{"formula": "Na3LiTi3S8", "sg": "P21, No. 4", "xc": "ML-r2SCAN+U", "B0 [GPa]": 40.5}
{"formula": "Ca2PtO4", "sg": "Pbam, No. 55", "xc": "ML-r2SCAN", "B0 [GPa]": 135}